Properties predicted by machine learning for known or invented materials:

crystal & space group & system & method & remark & result \\
\hline
Be4SeS3 & P-43m & - & ML-r2SCAN+rVV10 & without LO-TO splitting & highest phonon wavenumber at q = 0 (without LO–TO splitting) 628 cm-1 \\
lanthanum scandate (LaScO$_{3}$) & Pnma, no. 62 & - & ML-HSE & - & optical dielectric constant 4.29 \\
cobalt gallium germanide Co$_{2}$GaGe & Fm$\bar{3}$m, no. 225 & - & ML-r2SCAN, quasi-harmonic to first order & - & r2SCAN-calculated average linear thermal expansivity at T = 300 K 14.8 ppm/°C \\
GaSbS & Pnma, no. 62 & $\mathrm{F_{S}}$, in the growth that favours it most & ML-r2SCAN+rVV10 with HSE06 band edges & further charges may be stable & midgap formation energy 1.46 eV \\
WLaBO$_{6}$ & P2$_{1}$, no. 4 & - & ML-HSE & - & formation energy -2.76 eV per atom \\
Pd & Fm-3m & dilute Sb solute & ML-r²SCAN & - & solution energy relative to the elemental solute -1.73 eV \\
calcium nickel fluoride CaNi$_{2}$F$_{6}$ & P$\bar{3}$m1, no. 164 & - & ML-r2SCAN+U & - & shear modulus μ 35.8 GPa \\
AgGe2RuO7 & Pmn21 & - & ML-r2SCAN+U & - & shear modulus μ 62 GPa \\
Y3Ir8In & R3m & In and Ir on each other's sites, charge: 0 & ML-r²SCAN & - & E$_{f}$ (close antisite pair) 1.03 eV \\
Cd2Cu2GeSe2S3 & Cm & - & ML-r2SCAN+D4 & - & shear modulus μ 23.9 GPa \\
Cs$_{2}$FrSbS$_{4}$ & C2, no. 5 & - & ML-r2SCAN+rVV10 & - & electron effective mass m* 0.83 mₑ \\
Ni alloyed with Zn (T = 550 K) & - & - & ML-r²SCAN & - & ΔG$_{seg}$ (bulk → GB) -0.17 eV \\
K$_{3}$YAl$_{2}$O$_{6}$ & Pnnm, no. 58 & - & ML-HSE & - & optical dielectric constant 2.74 \\
ScRh–Si (110) interface, with interfacial P & - & - & ML-r2SCAN with HSE06 band edges & this method failed a lab check & n-type Schottky barrier height 0.32 eV \\
NiAl(110) on Sc2O3(110) (bixbyite structure) & - & - & ML-r2SCAN+rVV10 with HSE06 band edges & - & n-type Schottky barrier height 2.03 eV \\
film of hexagonal NbN (10$\bar{1}$0) on MoSi$_{3}$ (110) (Im$\bar{3}$) & - & - & ML-r2SCAN+rVV10 with HSE06 band edges & this method failed a lab check & n-type Schottky barrier height 0.42 eV \\
V2S3 & Cmmm & - & ML-LDA & - & bulk modulus 107 GPa \\
monolayer GaSe contacted by AuIn$_{2}$ (111) & - & - & ML-r2SCAN+rVV10 & - & energy per unit area to separate the interface into unrelaxed slabs 0.30 J m⁻² \\
C$_{24}$H$_{20}$BTa & I$\bar{4}$2m, no. 121 & - & ML-HSE & - & optical dielectric constant 3.06 \\
RuO$_{2}$–β-Ga$_{2}$O$_{3}$ ($\bar{2}$01) interface & - & - & ML-r²SCAN & - & interfacial energy 1.43 J m⁻² \\
InGaAs (68.75% In)/In$_{0.25}$Al$_{0.75}$As$_{0.5}$Sb$_{0.5}$, (001) orientation, at the in-plane lattice constant of InAs & - & - & ML-HSE06+SOC & this method failed a lab check & barrier height for holes going from In$_{0.6875}$Ga$_{0.3125}$As to In$_{0.25}$Al$_{0.75}$As$_{0.5}$Sb$_{0.5}$ 0.03 eV \\
magnesium iridium fluoride MgIrF$_{6}$ & C2, no. 5 & - & ML-r2SCAN+rVV10 & - & estimated energy gap 0.45 eV \\
cesium praseodymium thallium bromide Cs$_{4}$PrTl$_{3}$Br$_{10}$ & P3m1, no. 156 & at 300 K & ML-r2SCAN+rVV10 & - & k$_{L}$ (no isotope scattering) 0.252 W m⁻¹ K⁻¹ \\
W(110) on TaN(001) (rock salt structure) & - & - & ML-r2SCAN+rVV10 & this method failed a lab check & work of separation W$_{sep}$ 3.99 J m⁻² \\